Within ML-r2SCAN, of the electrons alone, at long wavelengths, BaVO2(PO4) (P21/c) is found to have an optical birefringence of 0.11.
Co1 La3 O22 Sr8 W3 (C2/m) was studied in ML-HSE06, where its optical birefringence equals 0.06.
Y2BeNiO6 (R-3) was studied in ML-r2SCAN+U, where its optical birefringence equals 0.05.
Within ML-r²SCAN, Cd1 O5 V3 (P21) is found to have an optical birefringence of 0.50.
Within ML-r2SCAN and HSE06, Dy6 Mo1 O12 (R-3) is found to have an optical birefringence of 0.04.
Within ML-HSE06, Br4 Mn1 Na2 (I4/mmm) is found to have an optical birefringence of 0.03.
Within ML-r²SCAN, K2 Ni1 O2 (Pbcn) is found to have an optical birefringence of 0.29.
Within ML-r2SCAN and r2SCAN+rVV10, Ag1 Ge2 O7 Ta1 (Cmcm) is found to have an optical birefringence of 0.06.
Within ML-r²SCAN, Ga1 Ir1 Li1 Ta1 (F-43m) is found to have an optical birefringence of 0.00.
Ba3ZnPtO6 (R-3c) was studied in ML-r²SCAN, where its optical birefringence equals 0.13.
Mn3 O10 Rb4 Sb2 (P-1) was studied in ML-HSE06, on the structure from r2SCAN+U, of the electrons alone, at long wavelengths, where its optical birefringence equals 0.06.
Within ML-r2SCAN and HSE06, As2 Ba1 Cu1 Se7 (P21/c) is found to have an optical birefringence of 0.28.